Estimates for ideal, clean interfaces

At the ML-estimated r2SCAN+rVV10 level, P63/mmc Re(10-11) on R-3m CaCN2(01-12) (remark: this method failed a lab check: work of separation) shows a work of separation per unit area of 1.19 J/m².

According to ML-estimated r2SCAN+rVV10, Pm-3m MgPd(111) on I4/mmm Pt2Si(100) has a work of separation per unit area of 3.13 J/m².

At the ML-estimated r2SCAN+rVV10 level, AgMg(110) on VSi2(0001) (C40 structure) (remark: this method has passed no lab check, and failed one on pairs that react) shows an interface separation energy of 2.14 J/m².

At the ML-estimated r2SCAN+rVV10 level, SrCaSi(100) (Pnma) grown on Sn₂S₃(001) (Pnma) shows a work of separation per unit area of 1.86 J/m².

According to ML-estimated r2SCAN+rVV10, Nb(110) (Im-3m) grown on Pr(0001) (P6₃/mmc) has a work of separation per unit area of 2.73 J/m².

At the ML-estimated r2SCAN+rVV10 level, TaO₂(100) (P4₂/mnm) grown on IrGe(011) (Pnma) shows a work of separation per unit area of 0.76 J/m².

According to ML-estimated r2SCAN+rVV10, Y₂C₃(110) (I-43d) grown on SrZrO₃(110) (Pm-3m) (remark: this method failed a lab check: work of separation) has a work of separation per unit area of 1.84 J/m².

According to ML-estimated r2SCAN+rVV10, Cs₂PtC₂(11-20) (P-3m1) grown on CsICl₂(01-12) (R-3m) has a work of separation per unit area of 0.41 J/m².

According to ML-estimated r2SCAN+rVV10, Fm-3m LaMg3(110) on P-421c Pd4S(100) has a work of separation per unit area of 3.62 J/m².

According to ML-estimated r2SCAN+rVV10, ZrMo₂(110) (Fd-3m) grown on ThSe₂(101) (Pnma) (remark: this method failed a lab check: work of separation) has a work of separation per unit area of 1.91 J/m².

According to ML-estimated r2SCAN+rVV10, CoF₂(100) (P4₂/mnm) grown on CaI₂(0001) (P-3m1) has a work of separation per unit area of 0.18 J/m².

At the ML-estimated r2SCAN+rVV10 level, Nb₃Te(110) (Pm-3n) grown on ZrS₃(001) (P2₁/m) (remark: this method failed a lab check: work of separation) shows a work of separation per unit area of 3.57 J/m².

According to ML-estimated r2SCAN+rVV10, Fm-3m ThSe(100) on I4/m Ti4O5(001) has a work of separation per unit area of 1.2 J/m².

According to ML-estimated r2SCAN+rVV10, BaNb₇O₉(001) (P4/mmm) grown on YSi₂(001) (I4₁/amd) has a work of separation per unit area of 0.97 J/m².

At the ML-estimated r2SCAN+rVV10 level, P63/mmc Nb2AlC(0001) on Pmn21 Cu2MgSiSe4(110) (remark: this method failed a lab check: work of separation) shows a work of separation per unit area of 2.44 J/m².

According to ML-estimated r2SCAN+rVV10, Nb₄O₅(100) (P4₂/nmc) grown on Ru₇B₃(11-20) (P6₃mc) has a work of separation per unit area of 4.79 J/m².